ML estimates for possibly hypothetical materials (not first-principles results):

crystal & space group & functional & effective mass of a hole (m*h) [m_0] \\
\hline
K₃YTaSbO₈ & P3̄m1, no. 164 & ML-r²SCAN & 3.06 \\
K₃Rb₁₁Tl₇I₃Cl₁₈ & C2, no. 5 & ML-r2SCAN+rVV10 & 4.4 \\
C₁₈H₂₈N₄O₂P₂Si & P1̄, no. 2 & ML-r2SCAN+rVV10 & 12.3 \\
Na₅Tb₂Y₂Ge₄O₁₆F & P1, no. 1 & ML-r²SCAN & 9.1 \\
Cu₂MnSn₂S₆ & P1, no. 1 & ML-r²SCAN & 1.63 \\
Lu₂Si₂O₇ & C2/m, no. 12 & ML-r²SCAN & 3.3 \\
KCdLaCl₆ & P6₃/mcm, no. 193 & ML-r2SCAN+rVV10 & 7.5 \\
K₂PbV₄O₁₂ & I4̄, no. 82 & ML-r²SCAN & 6.0 \\